Estimated by a model fitted to DFT

With ML-predicted r2SCAN+rVV10, we obtain for Pm-3m TbMg(110) on Pnma LaGaO3(100) (remark: this method failed a lab check: work of separation) a work of separation of 2.35 J m-2.

With ML-predicted r2SCAN+rVV10, we obtain for hexagonal beryllium(10$\bar{1}$0) on a cubic gallium arsenide (110) substrate (remark: this method failed a lab check: work of separation) a work of separation of 1.33 J m-2.

Calculations on orthorhombic vanadium monoboride (001) on a cubic barium zirconate (110) substrate with ML-predicted r2SCAN+rVV10 (remark: this method failed a lab check: work of separation) yield a work of separation of 1.77 J m-2.

With ML-predicted r2SCAN+rVV10, we obtain for tetragonal zinc silicon arsenide (100) on an orthorhombic zinc germanium nitride (010) substrate a work of separation of 1.14 J m-2.